ML estimates for materials that may not exist (not first-principles results).

## amorphous Ge40Sn9Se51
ML-r2SCAN+rVV10 results
remark: a learned potential made the glass
Young's modulus: 29.0 GPa

## glassy Te₀.₇₅Ag₀.₁₃Sb₀.₁₂
ML-r2SCAN+rVV10 results
remark: a learned potential made the glass
Young's modulus: 25.5 GPa

## glassy SiNH (atomic ratio Si:N:H = 75:16:9, density 2.044 g/cm³)
ML-r2SCAN+rVV10 results
remark: a learned potential made the glass
Young's modulus: 92 GPa

## glassy phosphorus magnesium oxynitride (P₀.₉₃Mg₀.₀₇O₀.₂₅₂N₁.₄₂₉)
ML-r2SCAN+rVV10 results
remark: a learned potential made the glass
Young's modulus: 161 GPa

## glassy Si₀.₅₇Se₀.₂₅Te₀.₁₈
ML-r2SCAN+rVV10 results
remark: a learned potential made the glass
Young's modulus: 37.4 GPa

## glassy Ta₀.₉₄Pb₀.₀₆O₂.₄₁
ML-r2SCAN+rVV10 results
remark: a learned potential made the glass
Young's modulus: 86 GPa

## amorphous Al51Co45Ge4
ML-r2SCAN results
remark: a learned potential made the glass; the modulus is about 15% above a fully relaxed glass's
Young's modulus: 152 GPa

## glassy Se₀.₄₅Sb₀.₄₄P₀.₁₁
ML-r2SCAN+rVV10 results
remark: a learned potential made the glass
Young's modulus: 22.3 GPa

## amorphous Al43Ti31Nb19Ta7 oxide
ML-r2SCAN+rVV10 results
remark: a learned potential made the glass
Young's modulus: 122 GPa

## ZrO2-Al2O3-HfO2-ZnO glass (molar ratio 46.1:12.4:22.5:19.1)
ML-r2SCAN+rVV10 results
remark: a learned potential made the glass
Young's modulus: 137 GPa

## amorphous Zn39Ag34In27 oxide
ML-r2SCAN+rVV10 results
remark: a learned potential made the glass
Young's modulus: 80 GPa

## amorphous B89H11 at 2.165 g/cm³
ML-r2SCAN+rVV10 results
remark: a learned potential made the glass
Young's modulus: 290 GPa

## amorphous Si55Hf36La9 oxide
ML-r2SCAN+rVV10 results
remark: a learned potential made the glass
Young's modulus: 83 GPa

## amorphous Mg78Zr22 oxide
ML-r2SCAN+rVV10 results
remark: a learned potential made the glass
Young's modulus: 129 GPa

## amorphous Fe61Ca33Al6 oxynitride with 44% N
ML-r2SCAN+rVV10 results
remark: a learned potential made the glass
Young's modulus: 97 GPa

## glassy Lu₀.₉₃Sc₀.₀₄Si₀.₀₃O₁.₅₁
ML-r2SCAN+rVV10 results
remark: a learned potential made the glass
Young's modulus: 119 GPa

## glassy La₀.₆₂In₀.₂₄Zr₀.₁₄O₁.₅₇
ML-r2SCAN+rVV10 results
remark: a learned potential made the glass
Young's modulus: 88 GPa

## amorphous Co45Al49Si6
ML-r2SCAN results
remark: a learned potential made the glass; the modulus is about 15% above a fully relaxed glass's
Young's modulus: 160 GPa

## amorphous Si81Ca19 oxynitride with 43% N
ML-r2SCAN+rVV10 results
remark: a learned potential made the glass
Young's modulus: 123 GPa

## glassy As₀.₄₈Te₀.₄₆Y₀.₀₆
ML-r2SCAN+rVV10 results
remark: a learned potential made the glass
Young's modulus: 22.3 GPa

## glassy Te₀.₄₄B₀.₂₈Se₀.₂₈
ML-r2SCAN+rVV10 results
remark: a learned potential made the glass
Young's modulus: 19.8 GPa

## glassy Te₀.₆₇Ag₀.₁₂S₀.₁₂Ge₀.₀₉
ML-r2SCAN+rVV10 results
remark: a learned potential made the glass
Young's modulus: 25.2 GPa

## amorphous W46Zn37Ta17 oxide
ML-r2SCAN+rVV10 results
remark: a learned potential made the glass
Young's modulus: 52.1 GPa

## amorphous Al78Hf22 oxynitride with 45% N
ML-r2SCAN+rVV10 results
remark: a learned potential made the glass
Young's modulus: 181 GPa

## glassy Se₀.₃₆Ge₀.₃₄Te₀.₃
ML-r2SCAN+rVV10 results
remark: a learned potential made the glass
Young's modulus: 19.6 GPa

## glassy C₀.₇₆Ge₀.₁₈Mo₀.₀₆ (density 2.901 g/cm³)
ML-r2SCAN+rVV10 results
remark: a learned potential made the glass
Young's modulus: 358 GPa

## glassy Zr₀.₅₇Al₀.₂₅Sc₀.₁₁La₀.₀₇O₁.₇₈
ML-r2SCAN+rVV10 results
remark: a learned potential made the glass
Young's modulus: 135 GPa

## amorphous Sb21Hf17Se62
ML-r2SCAN+rVV10 results
remark: a learned potential made the glass
Young's modulus: 28.6 GPa

## glassy aluminum silicon zirconium oxynitride (Al₀.₄₇Si₀.₄₂Zr₀.₁₁O₀.₈₈₃N₀.₅₈₈)
ML-r2SCAN+rVV10 results
remark: a learned potential made the glass
Young's modulus: 163 GPa

## amorphous P28Te24Se48
ML-r2SCAN+rVV10 results
remark: a learned potential made the glass
Young's modulus: 15.9 GPa

## melt-quenched amorphous Ni₀.₇₇Si₀.₁₇In₀.₀₆
ML-r2SCAN+rVV10 results
remark: a learned potential made the glass
Young's modulus: 120 GPa

## glassy Te₀.₉₂Zn₀.₀₈
ML-r2SCAN+rVV10 results
remark: a learned potential made the glass
Young's modulus: 20.1 GPa